ML-DFT (r2SCAN) predicts that Na3LaSc2Se6 (P2/m) has an electron effective mass of 0.76 electron masses.

ML-DFT (r2SCAN) gives Ru63Ir(100) (Fmm2) an adsorption energy of O by r2SCAN of -0.66 eV.

ML-DFT (r2SCAN) predicts that Ti30AlCr (Cmc21) has a formation energy of 0.03 eV per atom.

ML-r2SCAN+rVV10 predicts that Bi(0001) on a polar orthorhombic hafnia-type ZrO2(210) substrate (remark: this method failed a lab check) has a work of separation of 0.48 J/m².

ML-r2SCAN+rVV10 with HSE06 band edges predicts that Fd-3m Si(111) on top of I-43d Bi4Ge3O12(110) has a valence offset (film less substrate) of 2.39 eV.

an ML model of the study of a defect (r2SCAN+rVV10, against HSE06's band edges) predicts that an interstitial cobalt atom in AgBe2AlTe4 (I-42m) (remark: further charges may be stable) has a defect's formation energy in mid-gap, under the growth that favours it of 2.22 eV.

ML-DFT (r2SCAN) predicts that the (011) surface of Sc2MoTeS2 (Ibam) has a surface energy of 0.53 J/m².

ML-r2SCAN+rVV10 gives Ag2MnSnS4 (P-42m) (remark: without LO-TO splitting) a highest zone-center phonon of 346 cm⁻¹.